Surrogate-model predictions for known or invented materials (not first-principles results).

We ran ML-r²SCAN+rVV10 with HSE06 band edges on P2/c NiWO4(010) on R-3m SrTiF6(01-12), fit 2 and found that its barrier height for holes going from NiWO4 to SrTiF6 is 3.18 eV. When Cs2KCu6Sb3 (space group P-3m1) is calculated with ML-DFT (r2SCAN), the G-modulus is 11.1 GPa. We ran ML-r²SCAN+rVV10 on Fm-3m Ag(110) on F-43m BN(110) (remark: this method failed a lab check) and found that its W_sep is 0.69 J/m². When Sc2Se2O (space group C2/m) is calculated with ML-DFT (r2SCAN), the average linear thermal expansion coefficient at 300 K is 10.7 ppm/°C.